ML-r²SCAN+U gives the iron hafnium oxide FeHf2O5 (space group Pmm2, No. 25) (at 300 K) an isotopically pure lattice thermal conductivity of 6.2 W/mK.
ML-r²SCAN+rVV10 gives the lithium barium aluminum phosphide Li4BaAl2P4 (space group Immm, No. 71) (temperature: 300) a mean κ_lat at 300 K with no phonon–isotope scattering (r2SCAN phonon BTE) of 3.7 W/mK.
ML-DFT (r2SCAN) gives Sc2Cr(SO4)2(TeO3)2 (space group P-1, No. 2) (at 300 K) an isotopically pure lattice thermal conductivity of 2.06 W/mK.
ML-r²SCAN+rVV10 gives the yttrium silver manganese telluride YAgMnTe3 (space group Cmcm, No. 63) (at 300 K) an isotopically pure lattice thermal conductivity of 0.89 W/mK.